Properties predicted by machine learning (not first-principles results).

Compound & Symmetry & System & Method & Energy of adsorption of oxygen from D4-corrected HSE06 [eV] \\
\hline
Ti8MoAl2 & C2/m & (001) surface & an ML model of the study of adsorption in HSE06+D4 (starting from r²SCAN's structures) & -3.4 \\